Calculated results with some random noise added

| formula | space group | system | theory | remark | result |
|---|---|---|---|---|---|
| wurtzite AlN | P63mc | Ca atom occupying an Al site paired with Zn substituting for Al | approximate HSE06 | - | binding energy of the neutral pair 0.05 eV |
| HfZrO4 | Pc | single Ti atom replacing Hf in the first coordination shell of one H atom in an interstitial position, an ordered alloy | approximate HSE06 | the host may rearrange around Ti_Hf(+2) | binding energy at E_F = the host's own trapped hole's level 0.3 eV |
| m-HfO2 | - | Zr_Hf-Li_i complex | approximate HSE06 | - | fixed-charge binding energy for Zr_Hf(0) + Li_i(+1) → Zr_Hf–Li_i(+1) 0.19 eV |
| wurtzite ZnO | - | complex of a Cu atom occupying a Zn site and a Zn atom at an interstitial site | approximate HSE06 | - | binding energy evaluated at the conduction band's bottom 2.6 eV |
| zinc-blende CdTe | - | nearest-neighbour configuration of In occupying one Cd site and the V_Cd defect | approximate HSE06 | - | binding energy (attraction positive) for In_Cd(+1) + v_Cd(0) → In_Cd–v_Cd(+1) -0.05 eV |
| α-Al2O3 | - | C on O's site next to Zr on Al's site | approximate HSE06 | C_O–Zr_Al(-2) is lower with its parts further apart; C_O–Zr_Al(-2) has rearranged away from the named sites; the host may rearrange around C_O–Zr_Al(-2) | fixed-charge binding energy for C_O(-2) + Zr_Al(0) → C_O–Zr_Al(-2) 0.71 eV |
| β-Ga2O3 | - | Li_Ga substitution beside a Cl atom occupying an O site | approximate HSE06 | - | binding energy of the -1 complex 1.96 eV |
| zinc-blende GaP | F-43m | Mg_Ga substitutional defect with the Ga vacancy as its nearest neighbour | approximate HSE06 | Mg_Ga–v_Ga(-1) can rearrange into a lower defect; Mg_Ga–v_Ga can rearrange into a lower defect; v_Ga can rearrange into a lower defect | reaction energy gain for Mg_Ga(-1) + v_Ga(0) → Mg_Ga–v_Ga(-1) 0.54 eV |
| 4H-SiC | - | Al on Si's site next to O on C's site | approximate HSE06 | - | complex binding energy for total charge +1 1.51 eV |
| diamond cubic Si | - | Te at a Si site beside C replacing a Si atom | approximate HSE06 | - | stabilization energy of the pair in C_Si(0) + Te_Si(+1) → C_Si–Te_Si(+1) 0.66 eV |
| zinc-blende GaAs | F-43m | Cu substituting for Ga adjacent to Be on the Ga sublattice | approximate HSE06 | - | binding energy (positive if they attract) (Be_Ga(-1) + Cu_Ga(0) → Be_Ga–Cu_Ga(-1)) 0.33 eV |
| 2H-WS2 | - | N_S-Nb_W complex | approximate HSE06 | - | stabilization energy of the pair in N_S(0) + Nb_W(-1) → N_S–Nb_W(-1) -0.04 eV |
| wurtzite GaN | - | B occupying one Ga site adjacent to the Si-on-Ga substitution | approximate HSE06 | - | equilibrium binding energy at mid-gap -0.29 eV |
| InGaZnO4 | P2/m | vacancy on the O site beside a missing In atom, an ordered alloy | approximate HSE06 | - | equilibrium binding energy at mid-gap 2.44 eV |
| α-quartz SiO2 | P3221 | complex of F at an O site and substitutional Hf on the Si sublattice | approximate HSE06 | the host may rearrange around F_O(0) | binding energy (positive if they attract) (between neutral defects) 0.57 eV |
| rutile SnO2 | P42/mnm | O vacancy beside substitutional N on the O sublattice | approximate HSE06 | N_O–v_O(+6) may not be converged; the host may rearrange around N_O–v_O(+6); N_O(+4) may not be converged; the host may rearrange around N_O(+4) | pair binding energy (N_O(+4) + v_O(+2) → N_O–v_O(+6)) -1.63 eV |
| m-ZrO2 | - | germanium atom occupying a zirconium site paired with substitutional scandium on the zirconium sublattice | approximate HSE06 | - | binding energy (positive if they attract) (between neutral defects) 0.15 eV |
| quartz-type GeO2 | - | O vacancy directly beside one Al atom in place of a host Ge atom | approximate HSE06 | - | pair binding energy for a Fermi level at the conduction band's bottom -0.29 eV |
| hexagonal BN | - | single B vacancy next to Mg at a site normally held by B | approximate HSE06 | Mg_B–v_B(+1) can rearrange into a lower defect; Mg_B–v_B can rearrange into a lower defect; v_B can rearrange into a lower defect | binding energy (positive if they attract) (Fermi level at the valence band's top) 3.68 eV |
| cubic Y2O3 | Ia-3 | Al_Y-Ge_Y pair | approximate HSE06 | - | fixed-charge binding energy (q = -1) 0.6 eV |
| zinc-blende ZnS | - | Na_Zn-V_Zn complex | approximate HSE06 | Na_Zn–v_Zn can rearrange into a lower defect | binding energy for E_F pinned at the conduction band's bottom -1.09 eV |
| molybdenite (MoS2) | P63/mmc | nearest-neighbor pair of a W_Mo substitution and Se in place of one S atom | approximate HSE06 | - | complex binding energy with E_F at the conduction band's bottom 0.04 eV |
| hexagonal La2O3 | - | single Si atom replacing La with Ge occupying one La site as its nearest neighbour | approximate HSE06 | - | complex binding energy, Ge_La(+1) + Si_La(+1) → Ge_La–Si_La(+2) 0.06 eV |